{"formula": "W5TcNi2B6", "sg": "Cm", "xc": "ML-GGA-PBEsol", "bulk elastic modulus [GPa]": 348}
{"formula": "Li2BeS2", "sg": "I-4m2", "xc": "ML-r²SCAN", "bulk elastic modulus [GPa]": 57}